Calculated results with some random noise added

N(O) diffusing via V(O) [+1] in Al2O3 (θ-phase) was studied in approximate HSE06, where its rate-limiting migration barrier (along [0 1 0]) equals 3.12 eV.